Compound & Theory & Remark & Young's modulus [GPa] \\
\hline
amorphous Mg48Zr32Cu20 oxide & ML-r²SCAN+rVV10 & a learned potential made the glass & 123 \\
amorphous 89.5ZnO-10.5Ta₂O₅ (mol%) & ML-r²SCAN+rVV10 & a learned potential made the glass & 91 \\
amorphous Si51K30B11Na8 oxide & ML-r²SCAN+rVV10 & a learned potential made the glass & 34.3 \\
amorphous Si₀.₆₉Ti₀.₃₁O₀.₈₅₈N₀.₇₆₁ & ML-r²SCAN+rVV10 & a learned potential made the glass & 143 \\
amorphous Si₀.₆₁Al₀.₃₉O₁.₄₅₁N₀.₂₃₆ & ML-r²SCAN+rVV10 & a learned potential made the glass & 111 \\
amorphous In₃₅Se₆₅ & ML-r²SCAN+rVV10 & a learned potential made the glass & 31.3 \\
amorphous Ga32Te40Sb28 & ML-r²SCAN+rVV10 & a learned potential made the glass & 33.3 \\
amorphous Mg₅₃Mo₂₂Ni₂₅ & ML-r2SCAN & a learned potential made the glass; the modulus is about 15% above a fully relaxed glass's & 73 \\
amorphous Fe59B41 & ML-r2SCAN & a learned potential made the glass; the modulus is about 15% above a fully relaxed glass's & 232 \\
amorphous 50.9SnO₂-18.3Al₂O₃-15.4ZnO-15.4SiO₂ (mol%) & ML-r²SCAN+rVV10 & a learned potential made the glass & 124 \\
amorphous Fe79B10Nb11 & ML-r2SCAN & a learned potential made the glass; the modulus is about 15% above a fully relaxed glass's & 149 \\
amorphous 86.6SiO₂-10.3MgO-3.1Nb₂O₅ (mol%) & ML-r²SCAN+rVV10 & a learned potential made the glass & 66 \\
amorphous As₃₅Sb₁₇S₄₈ & ML-r²SCAN+rVV10 & a learned potential made the glass & 18.1 \\
amorphous In53Sr47 oxide & ML-r²SCAN+rVV10 & a learned potential made the glass & 70 \\
amorphous 39ZnO-18.9Al₂O₃-35.2SnO₂-6.9Ga₂O₃ (mol%) & ML-r²SCAN+rVV10 & a learned potential made the glass & 123 \\
amorphous In67Cr20La13 oxide & ML-r²SCAN+rVV10 & a learned potential made the glass & 92 \\
amorphous Al55La31Ta14 oxide & ML-r²SCAN+rVV10 & a learned potential made the glass & 104 \\
amorphous Hf58Ba42 oxide & ML-r²SCAN+rVV10 & a learned potential made the glass & 74 \\
amorphous Ge89Si7Mo4 oxide & ML-r²SCAN+rVV10 & a learned potential made the glass & 44.0 \\
amorphous 59.7HfO₂-29.8TiO₂-10.5La₂O₃ (mol%) & ML-r²SCAN+rVV10 & a learned potential made the glass & 123 \\
amorphous Cr58Te32Ge10 oxide & ML-r²SCAN+rVV10 & a learned potential made the glass & 51.7 \\
amorphous 96.4MgO-3.6P₂O₅ (mol%) & ML-r²SCAN+rVV10 & a learned potential made the glass & 120 \\
amorphous In32Ga28Sn25Zn15 oxide & ML-r²SCAN+rVV10 & a learned potential made the glass & 114 \\
amorphous 67.9ZrO₂-28.2Al₂O₃-3.8TiO₂ (mol%) & ML-r²SCAN+rVV10 & a learned potential made the glass & 145 \\